Estimates for ideal, clean interfaces

zircon-type HfSiO4(100) on an orthorhombic SiSe2(100) substrate by ML-predicted r2SCAN+rVV10 => separation work 0.2 J/m²
cubic Mo3Ge(110) on an orthorhombic Fe3C(010) substrate by ML-predicted r2SCAN+rVV10 => separation work 5 J/m²
P4/mbm Mo3B2(100) on Cmcm LaRh(010) by ML-predicted r2SCAN+rVV10 => separation work 2.7 J/m²
hexagonal TaB2(10-12) on an orthorhombic BaPd(010) substrate by ML-predicted r2SCAN+rVV10 => separation work 2.3 J/m²
trigonal Ti6O(0001) on a hexagonal Co(10-11) substrate by ML-predicted r2SCAN+rVV10 => separation work 5.2 J/m²
hexagonal NbN(10-11) on an orthorhombic CoGe2(201) substrate by ML-predicted r2SCAN+rVV10 => separation work 3.4 J/m²
Ga(010) deposited on Ta2Si(101) (CuAl2 type) by ML-predicted r2SCAN+rVV10 (remark: this method has passed no lab check, and failed one on pairs that react) => ideal work of separation (W_sep) 3.1 J/m²
cubic CeO2(111) on a cubic GaP(111)A substrate by ML-predicted r2SCAN+rVV10 => separation work 1.4 J/m²
cubic LaNi2(100) on a L12 VIr3(110) substrate by ML-predicted r2SCAN+rVV10 => separation work 4.2 J/m²
cubic MgSe(100) on an orthorhombic InSbS3(001) substrate by ML-predicted r2SCAN+rVV10 => separation work 0.3 J/m²
L12 Ni3Si(111) on a rhombohedral KErTe2(10-14) substrate by ML-predicted r2SCAN+rVV10 (remark: this method failed a lab check: work of separation) => separation work 1.4 J/m²
α-MoB(001) on an orthorhombic Cr3C2(001) substrate by ML-predicted r2SCAN+rVV10 => separation work 5.1 J/m²